ML estimates for real and hypothetical materials.

formula & space group & system & theory & remark & result \\
\hline
β-Al1.25Ga0.75O3/β-Al0.75Ga1.25O3 on β-Al1.5Ga0.5O3(001) & - & - & an ML model of a dielectric-dependent hybrid with spin–orbit coupling & this method failed a lab check & hole barrier from the first layer into the second -0.14 eV \\
amorphous lanthanum aluminum oxynitride (Al/(La+Al) = 0.24, N/(N+O) = 0.49) & - & - & ML-r2SCAN & a learned potential made the glass & static dielectric constant 26.5 \\
AlYHo & Pnma & (010) surface plane & ML-r2SCAN & - & surface energy 1.21 J/m2 \\
Pm-3m YPt3(100) on Fm-3m NdSe(100) & - & - & ML-r2SCAN+rVV10 & this method failed a lab check & work of separation 3.01 J/m² \\
zinc blende calcium monoselenide & - & calcium diffusion via vacancies, ion charge: 2, path: the easiest & ML-r2SCAN on a learned potential's paths & - & migration barrier 0.64 eV \\
RbF(100) (Fm-3m) covered by Ti9Se2(010) (Pbam), lattice match 2 & - & - & ML-r2SCAN+rVV10 & this method failed a lab check & work of separation 0.53 J/m² \\
Mg5Si2N6 & C2/c & - & ML-HSE06 & - & formation energy -1.00 eV/atom \\
CdZn3S4 & P-43m & Li on Cd's site, in the growth that favours it most & ML-r2SCAN with HSE06 band edges & further charges may be stable & formation energy with Fermi level in mid gap -0.05 eV \\
CdAg4O5 & I4/m & oxygen diffusion via vacancies, path: the easiest & ML-r2SCAN on a learned potential's paths & - & migration barrier 0.95 eV \\
CeCaO4 & Pbcn & (001) surface plane, from the bulk band edges & ML-r2SCAN & - & ionization potential 6.32 eV \\
SrSi deposited on H-terminated diamond(111) & - & - & ML-r2SCAN with HSE06 band edges & this method failed a lab check & electron barrier 3.05 eV \\
La3Y2 & Im-3m & La migration by the vacancy mechanism, path: the easiest & ML-r2SCAN on a learned potential's paths & - & migration barrier 0.45 eV \\
amorphous SiO2/HfO2 with an oxide layer of 75% P and 25% Nd & - & - & ML-r2SCAN & a learned potential made the glass; this method failed a lab check; the HfO2 is largely crystalline & threshold shift -0.495 V \\
Ga11TlAs12 & P3m1 & - & ML-r2SCAN & - & shear modulus 43.5 GPa \\
Na3TeO3(OH) homobilayer & - & - & ML-r2SCAN+rVV10 & this method failed a lab check & work of separation 0.332 J/m² \\
Cr2TlKP4O14 & Imm2 & (010) surface plane, from the bulk band edges & ML-r2SCAN+U & - & ionization potential 6.51 eV \\
FePd6Si & Pm-3 & (110) surface plane & ML-r2SCAN & - & work function 4.56 eV \\
a-Al0.52Ge0.48O1.74 & - & - & an ML model of a learned potential & - & density 3.31 g/cm³ \\
In2ZnMg2 & P63/mmc & - & ML-r2SCAN & - & plasma frequency 6.71 eV \\
ordered Zr3Sc0.6In0.4N5 & R-3 & - & ML-r2SCAN & - & formation energy -1.65 eV/atom \\
Cs4SiTe4 & P-43m & praseodymium at the silicon position, at the allowed chemical potentials that minimize its formation energy & ML-r2SCAN+rVV10 with HSE06 band edges & further charges may be stable & formation energy with Fermi level in mid gap 1.28 eV \\
TiAl(101) on MgWO4(010) & - & - & ML-r2SCAN+rVV10 & this method failed a lab check & work of separation 1.21 J/m² \\
Ni(111) on NbC(001) & - & - & ML-r2SCAN+rVV10 & this method failed a lab check & work of separation 3.26 J/m² \\
Rh15Mg3Hf4Y8 & Cm & - & ML-r2SCAN & - & predicted band gap 0.00 eV \\